Estimates for ideal, clean interfaces

{"compound": "bcc Cs (110)/hexagonal AlN (10-10)", "method": "ML-predicted r²SCAN+rVV10", "remark": "this method failed a lab check: work of separation", "work of separation [J/m²]": 0.7}
{"compound": "P-3m1 La2O3(0001) on 4H SiC(0001)B", "method": "ML-predicted r²SCAN+rVV10", "work of separation [J/m²]": 2}
{"compound": "Na (110)/bixbyite-type In₂O₃ (110)", "method": "ML-predicted r²SCAN+rVV10", "remark": "this method failed a lab check: a work of adhesion's change between two substrates", "work of separation [J/m²]": 1.7}
{"compound": "tetragonal NbTe₄ (100)/full-Heusler Co₂FeAl (110)", "method": "ML-predicted r²SCAN+rVV10", "work of separation [J/m²]": 1.5}
{"compound": "CsCl-type TiRe (111)/cubic ScN (100)", "method": "ML-predicted r²SCAN+rVV10", "remark": "this method failed a lab check: work of separation", "work of separation [J/m²]": 3}
{"compound": "MgCu2-type HfMo₂ (111)/tetragonal Hf₂Ge (112)", "method": "ML-predicted r²SCAN+rVV10", "work of separation [J/m²]": 5.4}
{"compound": "R-3m Sr2NI(10-14) on P63/mmc BaAgP(0001)", "method": "ML-predicted r²SCAN+rVV10", "work of separation [J/m²]": 0.5}
{"compound": "Fm-3m La(110) on P-62m TaN(10-11)", "method": "ML-predicted r²SCAN+rVV10", "work of separation [J/m²]": 3}
{"compound": "Pm-3m NbIr3(111) on I4/mmm Gd2BiO2(001)", "method": "ML-predicted r²SCAN+rVV10", "work of separation [J/m²]": 3.4}
{"compound": "tetragonal Ta₃B₂ (110)/bct In (101)", "method": "ML-predicted r²SCAN+rVV10", "work of separation [J/m²]": 3.1}
{"compound": "trigonal Ti₂O (10-10)/tetragonal Zr₅Te₄ (110)", "method": "ML-predicted r²SCAN+rVV10", "work of separation [J/m²]": 2.5}
{"compound": "Pb (111)/C-terminated Ti₃AlC (001)", "method": "ML-predicted r²SCAN+rVV10", "remark": "this method has passed no lab check, and failed one on pairs that react", "work of separation [J/m²]": 1.7}
{"compound": "C2/m HgCdO2(11-1) on Fm-3m KBr(110)", "method": "ML-predicted r²SCAN+rVV10", "work of separation [J/m²]": 0.7}
{"compound": "tetragonal ZrAl₃ (001)/tetragonal NbAs (001)", "method": "ML-predicted r²SCAN+rVV10", "work of separation [J/m²]": 3.9}
{"compound": "trigonal Ta₂C (01-11)/cubic ScSe (100)", "method": "ML-predicted r²SCAN+rVV10", "work of separation [J/m²]": 1.6}
{"compound": "I4/mcm Hf2Si(211) on Fm-3m Ag(100)", "method": "ML-predicted r²SCAN+rVV10", "work of separation [J/m²]": 2.6}